Estimated by a model fitted to DFT

Q: What does ML-predicted HSE06 give for a carbon interstitial paired with an O_i interstitial in C [Fd-3m] (remark: shallow levels aren't counted)?
A: The distance of the +1/0 level below the conduction band is 4.07 eV.

Task: estimate the ML-r2SCAN result for the +2 state of Co interstitial in Cu2O (cuprite).
Answer: migration barrier 0.35 eV

Q: What does ML-estimated HSE06 give for Ga on Si's site next to vanadium (V, which isn't a vacancy) on Si's site in 4H-SiC [P63mc] (remark: shallow levels aren't counted)?
A: The trap level Et − Ev (-/0) is 1.57 eV.

Q: What does ML-estimated HSE06 give for substitutional Zr on the Ga site paired with an empty Ga lattice site at nearest-neighbour distance in In0.5Ga0.5As, with In and Ga in alternate (001) planes (the real alloy is mostly random) (remark: shallow levels aren't counted)?
A: The 0/-1 transition level relative to the CBM (downward) is 0.55 eV.

Q: What does ML-predicted HSE06 give for Lu on In's site next to a vacancy of P in zinc-blende InP [F-43m]?
A: The binding energy for Lu_In(0) + v_P(0) → Lu_In–v_P(0) is 0.38 eV.

Task: estimate the estimated HSE06 result for a nearest-neighbor pair of Y in place of one Si atom and F in place of one O atom in α-quartz SiO2.
Answer: pair binding energy at total charge +2 1.1 eV

Task: estimate the surrogate HSE06 result for a P_Y substitution beside hafnium at an yttrium site in bixbyite Y2O3.
Answer: binding energy (positive if they attract) (Hf_Y(+1) + P_Y(0) → Hf_Y–P_Y(+1)) 0.39 eV

Q: What does ML-predicted r2SCAN give for Hf in interstitial configuration in charge state +2 in SnO2 [P42/mnm] (rutile)?
A: The migration barrier is 1.82 eV.

Task: estimate the ML-HSE06 result for the 1NN complex of the Ag_Si substitutional defect with Fe occupying one Si site in diamond cubic Si [Fd-3m].
Answer: fixed-charge binding energy for Ag_Si(0) + Fe_Si(0) → Ag_Si–Fe_Si(0) 1.11 eV

Q: What does ML-HSE06 give for one C atom in place of a host In atom and C at a site normally held by O side by side in bixbyite In2O3?
A: The pair binding energy (C_In(+1) + C_O(+2) + e⁻ → C_In–C_O(+2)) is 3.25 eV.

Task: estimate the ML-estimated HSE06 result for Mn on Ga's site next to interstitial Cl in hexagonal GaN (remark: shallow levels aren't counted).
Answer: +2/+1 thermodynamic level below the CBM 2.94 eV

Task: estimate the ML-estimated HSE06 result for arsenic substituting for germanium paired with a vacant germanium site in SiGe, ordered as zinc blende (the real alloy is random).
Answer: defect-pair binding energy for As_Ge(+1) + v_Ge(-2) → As_Ge–v_Ge(-1) 0.99 eV

Q: What does surrogate HSE06 give for the Ni_Zn substitutional defect immediately neighbouring a single Co interstitial in zinc-blende ZnTe (remark: shallow levels aren't counted)?
A: The transition level above valence band (0/-1) is 1.4 eV.

Q: What does estimated HSE06 give for substitutional O on the N sublattice paired with an Y atom occupying an Al site in wurtzite AlN (remark: shallow levels aren't counted)?
A: The position of the 0/-1 level above the VBM is 4.95 eV.

Task: estimate the ML-HSE06 result for In substituting for Ge adjacent to the Se-on-Ge substitution in Ge-I.
Answer: Fermi-level-dependent binding energy at the conduction band's bottom 1.11 eV

Task: estimate the estimated HSE06 result for the Si_Ga-Fe_i complex in zinc-blende GaAs [F-43m].
Answer: stabilization energy of the pair in Si_Ga(+1) + Fe_i(0) → Si_Ga–Fe_i(+1) 0.08 eV

Task: estimate the ML-HSE06 result for Ag(i)^0 in LaAlO3 (rhombohedral).
Answer: migration energy 1.13 eV

Q: What does surrogate HSE06 give for interstitial iron beside the zirconium vacancy in monoclinic ZrO2 (remark: shallow levels aren't counted)?
A: The -2/-3 ionization level above the VBM is 3.66 eV.

Q: What does ML-estimated HSE06 give for B on Ti's site next to Be on Sr's site in tetragonal SrTiO3 (remark: shallow levels aren't counted)?
A: The +2/+1 charge-state transition energy above the VBM is 0.5 eV.

Q: What does surrogate HSE06 give for a complex of a Cl_O substitution and a cobalt atom at an interstitial site in Si2N2O [Cmc21]?
A: The stabilization energy of the pair in Cl_O(+1) + Co_i(+2) → Cl_O–Co_i(+3) is -1.54 eV.

Task: estimate the ML-HSE06 result for Ca on Ga's site next to W on Ga's site in β-Ga2O3 (remark: shallow levels aren't counted).
Answer: CBM-referenced depth of ε(+1/0) 1.39 eV

Task: estimate the ML-estimated HSE result for the complex formed by a vanadium interstitial and a Mg-for-Al substitution in sapphire (aluminium oxide).
Answer: Eb (positive if bound) for Mg_Al⁻¹ + vanadium_i⁺² -> (Mg_Al-vanadium_i)⁺¹ 1.14 eV

Q: What does ML-HSE06 give for P on O's site next to interstitial O in crystalline InGaZnO4, with Ga and Zn ordered in rows?
A: The binding energy of the complex formed via P_O(+5) + O_i(0) → P_O–O_i(+5) is 1.86 eV.

Q: What does ML-HSE06 give for Sr on Hf's site next to interstitial K in monoclinic HfO2 [P21/c]?
A: The binding energy at E_F = mid-gap is 0.72 eV.